However they are worded, all statements below give machine-learned estimates of the named method's results, not calculations or measurements. Some random noise has been added.

Note on a single W interstitial where TaNi2 meets Ge(111) (remark: an idealized interface): bulk-to-interface segregation energy with estimated r2SCAN is about -3.5 eV.
In estimated r2SCAN, the segregation energy per atom (most stable interface position minus a position inside the semiconductor) associated with Be occupying one Si site at the buried interface of Ti3Rh5 (relaxed from COD 1523696)-covered Si(111) (remark: an idealized interface) is about -1.39 eV.
Note that the estimated HSE06 pair stabilization energy (energy saved by combining two neutral defects into a neutral complex) for a complex of Ni at a site normally held by Ga and Fe substituting for Ga at nearest-neighbour separation in zinc-blende GaSb is 0.71 eV.
For a substitutional Te atom located at the Si(001)/amorphous In0.9P0.1O1.6 boundary (remark: an idealized interface; a learned potential made the glass), the dopant segregation energy (positive if the dopant prefers the semiconductor interior to every interface site) at the estimated r2SCAN level of theory is -1.39 eV.
Note that the estimated HSE06 defect-defect binding energy for a single Nb interstitial as a nearest neighbour of the Al interstitial in SiGe, ordered as zinc blende (the real alloy is random) (remark: all defects neutral) is 1.2 eV.
Modelling Cl on the O sublattice directly beside an extra Ti atom between lattice sites in In2O3 (remark: all defects neutral) with estimated HSE06, one finds that the binding energy is about -0.8 eV.
In the case of the 1NN complex of the Se_S substitutional defect with the Ge_Mo substitutional defect in bulk 2H-MoS2, the defect binding energy (pair and separate parts all uncharged, positive means bound) from estimated HSE06 is 0.2 eV.
Turning to monolayer MoTe2 containing a vacant Te site and substitutional Fe on the Te site as nearest neighbours, the estimated HSE06 binding energy (separated minus paired, all defects neutral) amounts to 0.49 eV.
